Calculated results with some random noise added

According to approximate DFT-HSE06, the (In$_\text{Hf}$–F$_\text{i}$) defect complex in monoclinic HfO$_{2}$ (remark: In_Hf–F_i can rearrange into a lower defect; F_i can rearrange into a lower defect) has a pairing energy (E$_{F}$ at midgap, isolated defects minus complex) of -0.19 eV.
According to approximate DFT-r2SCAN, W$_\text{i}$ migration in GaN (P6$_{3}$mc) (wurtzite, q = +3, unpaired electrons: 1) has a barrier to migration along the (0 0 1) plane of 0.95 eV.
According to approximate DFT-HSE06, Mg on Si's site next to Sc on Si's site in 4H-SiC (P63mc) has a pairing energy (Mg$_\text{Si}^{×}$ + Sc$_\text{Si}$′ → (Mg$_\text{Si}$-Sc$_\text{Si}$)′, isolated defects minus complex) of -0.09 eV.